formula & theory & remark & n-type Schottky barrier height [eV] \\
\hline
pyrite-type PdAs$_{2}$ (110)/rhombohedral CaPtF$_{6}$ (01$\bar{1}$2) interface & ML-r²SCAN+rVV10 with HSE06 band edges & this method failed a lab check & 1.03 \\
CsCl-type HoHg (100)/orthorhombic KO (111) interface & ML-r²SCAN+rVV10 with HSE06 band edges & this method failed a lab check; 4f levels left out & 2.31 \\